# Properties predicted by machine learning for possibly hypothetical materials (not calculations)

ML-r2SCAN+U shifted to the HSE06 gap run on monoclinic Cr1 Mn15 O32 (C2/m) finished: η_max of an ideal 0.5 μm thick solar cell (direct transitions only) = 8.0 %
ML-r2SCAN+rVV10 shifted to the HSE06 gap run on rhombohedral ordered Cs1.5Na1.5As (R3) finished: η_max of an ideal 0.5 μm thick solar cell (direct transitions only) = 25.3 %
ML-r2SCAN+rVV10 shifted to the HSE06 gap run on orthorhombic ordered Mg0.5Cd0.5Se (Pmc21) finished: η_max of an ideal 0.5 μm thick solar cell (direct transitions only) = 10.9 %
ML-r2SCAN shifted to the HSE06 gap run on triclinic Be1 F6 Rh1 Sb1 Sr2 (P-1) finished: η_max of an ideal 0.5 μm thick solar cell (direct transitions only) = 22.6 %
ML-r2SCAN shifted to the HSE06 gap run on orthorhombic barium zinc oxysulfide (Pca21) finished: η_max of an ideal 0.5 μm thick solar cell (direct transitions only) = 0.8 %
ML-r2SCAN shifted to the HSE06 gap run on tetragonal Ba1 Cu4 Hf1 O17 P4 (P4212) finished: η_max of an ideal 0.5 μm thick solar cell (direct transitions only) = 0.0 %
ML-r2SCAN+rVV10 shifted to the HSE06 gap run on tetragonal ordered CdSn0.5Si0.5As2 (I-4) finished: η_max of an ideal 0.5 μm thick solar cell (direct transitions only) = 26.8 %
ML-r2SCAN+U shifted to the HSE06 gap run on triclinic Co1 Cu1 O2 Rb1 (P-1) finished: η_max of an ideal 0.5 μm thick solar cell (direct transitions only) = 7.4 %
ML-r2SCAN+rVV10 shifted to the HSE06 gap run on B20H15AlS (P21) finished: η_max of an ideal 0.5 μm thick solar cell (direct transitions only) = 0.6 %
ML-r2SCAN+U shifted to the HSE06 gap run on tetragonal Fe1 S8 V2 Zn2 (I41/acd) finished: η_max of an ideal 0.5 μm thick solar cell (direct transitions only) = 26.1 %
ML-r2SCAN+U shifted to the HSE06 gap run on Ag3Ga3W2O12 (Ia-3d) finished: η_max of an ideal 0.5 μm thick solar cell (direct transitions only) = 1.9 %
ML-r2SCAN+rVV10 shifted to the HSE06 gap run on orthorhombic Al2 Ge3 O3 Se5 Zn1 (Imm2) finished: η_max of an ideal 0.5 μm thick solar cell (direct transitions only) = 16.5 %
ML-r2SCAN+rVV10 shifted to the HSE06 gap run on C12H18BrP (P21) finished: η_max of an ideal 0.5 μm thick solar cell (direct transitions only) = 0.0 %
ML-r2SCAN+rVV10 shifted to the HSE06 gap run on stannite-type Cu2CdGeTe4 finished: η_max of an ideal 0.5 μm thick solar cell (direct transitions only) = 22.0 %
ML-r2SCAN+U shifted to the HSE06 gap run on orthorhombic Cr1 K1 O4 Sr1 (Pnma) finished: η_max of an ideal 0.5 μm thick solar cell (direct transitions only) = 7.7 %
ML-r2SCAN shifted to the HSE06 gap run on monoclinic ordered CuSbTe0.5Se1.5 (C2) finished: η_max of an ideal 0.5 μm thick solar cell (direct transitions only) = 22.6 %